Machine-learning estimates, not calculations

We ran ML-r2SCAN+rVV10 on a delafossite PtCoO₂(0001)/hexagonal CuAlO₂(112̄0) stack (remark: this method failed a lab check: work of separation) and found that its ideal work of separation (W_sep) is 2.68 J/m2. When the Zr(0001)/rock salt-structured VN(110) interface is calculated with ML-r2SCAN+rVV10 (remark: this method has passed no lab check, and failed one on pairs that react), the separation work is 4.79 J/m2. When a ReO3-type ScF₃(110)/cubic GeTe(110) stack is calculated with ML-r2SCAN+rVV10, the ideal work of separation (W_sep) is 0.38 J/m2. When a full-Heusler Co₂FeAl(111)/tetragonal BaS₃(100) stack is calculated with ML-r2SCAN+rVV10 (remark: this method failed a lab check: work of separation), the ideal work of separation (W_sep) is 2.92 J/m2. We ran ML-r2SCAN+rVV10 on a hexagonal Ta₂AlC(0001)/cubic GaAs(100) stack (remark: this method failed a lab check: work of separation) and found that its ideal work of separation (W_sep) is 3.16 J/m2. When Fm-3m Th(100) on F-43m GaAs(110) is calculated with ML-r2SCAN+rVV10 (remark: this method failed a lab check: work of separation), the ideal work of separation (W_sep) is 2.05 J/m2. We ran ML-r2SCAN+rVV10 on a monoclinic Pt₃Si(110)/delafossite PtCoO₂(0001) stack and found that its ideal work of separation (W_sep) is 5.1 J/m2. We ran ML-r2SCAN+rVV10 on a cubic TiIr₃(100)/cubic ZnS(110) stack (remark: this method failed a lab check: work of separation) and found that its ideal work of separation (W_sep) is 2.6 J/m2. When a tetragonal TaRu(110)/cubic CaO(100) stack is calculated with ML-r2SCAN+rVV10 (remark: this method failed a lab check: work of separation), the ideal work of separation (W_sep) is 1.96 J/m2. We ran ML-r2SCAN+rVV10 on a Nowotny–Juza LiZnN(110)/cubic AlAs(110) stack and found that its ideal work of separation (W_sep) is 1.15 J/m2. When a CsCl-type YbPd(110)/orthorhombic ZrGe₂(021) stack is calculated with ML-r2SCAN+rVV10, the ideal work of separation (W_sep) is 2.05 J/m2. When a pyrite-type PtAs₂(110)/cubic HfO₂(110) stack is calculated with ML-r2SCAN+rVV10, the ideal work of separation (W_sep) is 0.98 J/m2. We ran ML-r2SCAN+rVV10 on P63/mmc Ru(0001) on F-43m VFeSb(100) (remark: this method failed a lab check: work of separation) and found that its ideal work of separation (W_sep) is 3.69 J/m2. We ran ML-r2SCAN+rVV10 on a hexagonal NiSb(0001)/hexagonal Nb₅N₆(0001) stack and found that its ideal work of separation (W_sep) is 2.39 J/m2. We ran ML-r2SCAN+rVV10 on a hexagonal GaN(101̄0)/orthorhombic AlInN₂(110) [wurtzite (10-10)] stack and found that its ideal work of separation (W_sep) is 3.73 J/m2. When a cubic Li₂Te(110)/rhombohedral CaPtF₆(011̄2) stack is calculated with ML-r2SCAN+rVV10, the ideal work of separation (W_sep) is 0.74 J/m2.